Surrogate-model predictions

Calculations on R-3c NdAlO3(10-14) on I-42d CuAlS2(110) with ML-r²SCAN+rVV10 yield an interfacial work of separation of 1.1 J m⁻².